These calculated values have been blurred a little, so none is exact

approximate HSE06 gives a complex of F at an O site and a missing Si atom in sinoite (Si2N2O) (remark: v_Si(-3) may not be converged; v_Si can rearrange into a lower defect) a binding energy of the -2 complex of 4.8 eV.
approximate HSE06 gives an Y_Al substitution beside a Mg atom occupying an Al site in α-Al2O3 a +1/0 ionization level above the VBM of 0.5 eV.
approximate HSE06 predicts that a nearest-neighbor pair of a vacant F site and substitutional Na on the Ca sublattice in fluorite CaF2 has a +1/0 level, VBM-referenced of 0.65 eV.
approximate HSE06 gives S on As's site next to a vacancy of As in In0.5Ga0.5As, with In and Ga in alternate (001) planes (the real alloy is mostly random) a binding energy (positive if they attract) (between neutral defects) of -0.16 eV.
approximate HSE06 gives a complex of Cl substituting for C and substitutional N on the C sublattice in 4H-SiC (remark: Cl_C–N_C(+4) may not be converged) a E_C − ε(+4/+3) of 2.27 eV.
approximate HSE06 gives the first-neighbour pair formed by a vacancy on the N sublattice and a single Hf atom replacing Al in 2H-AlN a binding energy (positive if they attract) (Hf_Al(0) + v_N(-2) → Hf_Al–v_N(-2)) of 3.38 eV.
approximate HSE06 gives the nearest-neighbour pair of a vacancy on the Mg sublattice and the F_O substitutional defect in B1 MgO a ε(0/-1) measured down from the conduction band edge of 5.08 eV.
approximate r2SCAN gives interstitial Br atoms with charge +1 in rhombohedral LiTaO3 a migration enthalpy (along [1 2 -1]) of 1.35 eV.